ML-r²SCAN+rVV10 shifted to the HSE06 gap predicts that Sr$_{4}$As$_{2}$Te (space group I4$_{1}$/amd, no. 141) has a linear absorption coefficient (direct transitions, 589 nm) of 1.5 per μm.
ML-r²SCAN+U shifted to the HSE06 gap gives Na$_{2}$NiGeO$_{4}$ (space group P2/m, no. 10) a linear absorption coefficient (direct transitions, 589 nm) of 0.0 per μm.
ML-r²SCAN+rVV10 shifted to the HSE06 gap gives Ba$_{3}$SnO$_{5}$ (space group I4/mcm, no. 140) a linear absorption coefficient (direct transitions, 589 nm) of 0.0 per μm.
ML-r²SCAN shifted to the HSE06 gap gives FrNaHgF6 (space group P312) a linear absorption coefficient (direct transitions, 589 nm) of 0.0 per μm.
ML-r²SCAN+rVV10 shifted to the HSE06 gap gives Na$_{2}$Sb$_{4}$S$_{7}$ (space group C2/c, no. 15) a linear absorption coefficient (direct transitions, 589 nm) of 0.0 per μm.
ML-r²SCAN+rVV10 shifted to the HSE06 gap gives O$_{38}$H$_{34}$Te$_{6}$ (space group P$\bar{1}$, no. 2) a linear absorption coefficient (direct transitions, 589 nm) of 0.0 per μm.
ML-r²SCAN shifted to the HSE06 gap gives BaScCuVO$_{6}$ (space group P1, no. 1) a linear absorption coefficient (direct transitions, 589 nm) of 0.0 per μm.
ML-r²SCAN shifted to the HSE06 gap gives BaAgTiS$_{3}$ (space group Cmcm, no. 63) a linear absorption coefficient (direct transitions, 589 nm) of 1.6 per μm.
ML-r²SCAN shifted to the HSE06 gap+SOC predicts that PbPa$_{2}$S$_{6}$ (space group P$\bar{1}$, no. 2) has a linear absorption coefficient (direct transitions, 589 nm) of 1.7 per μm.
ML-r²SCAN+U shifted to the HSE06 gap gives Ba$_{6}$Nd$_{5}$O$_{15}$ (space group P1, no. 1) a linear absorption coefficient (direct transitions, 589 nm) of 0.0 per μm.
ML-r²SCAN+U+rVV10 shifted to the HSE06 gap gives Cs$_{2}$SnO$_{2}$ (space group Pbcn, no. 60) a linear absorption coefficient (direct transitions, 589 nm) of 0.0 per μm.
ML-r²SCAN shifted to the HSE06 gap predicts that Pu$_{3}$AsP$_{2}$Pb$_{3}$O$_{15}$ (space group P2$_{1}$, no. 4) has a linear absorption coefficient (direct transitions, 589 nm) of 0.0 per μm.
ML-r²SCAN+rVV10 shifted to the HSE06 gap gives NpSn$_{2}$Cl$_{8}$ (space group C2/m, no. 12) a linear absorption coefficient (direct transitions, 589 nm) of 0.0 per μm.
ML-r²SCAN+rVV10 shifted to the HSE06 gap gives CsKPbSnBr2Cl4 (space group P-1) a linear absorption coefficient (direct transitions, 589 nm) of 0.0 per μm.
ML-r²SCAN+U shifted to the HSE06 gap gives AlV$_{3}$O$_{8}$ (space group Cmmm, no. 65) a linear absorption coefficient (direct transitions, 589 nm) of 0.1 per μm.
ML-r²SCAN shifted to the HSE06 gap gives Cs2MgF4 (space group I4/mmm) a linear absorption coefficient (direct transitions, 589 nm) of 0.0 per μm.